Machine-learning estimates, not calculations

* Ca(110) covered by Pt3Ge(112): ML-estimated r2SCAN+rVV10 interfacial work of separation 3.85 J/m^2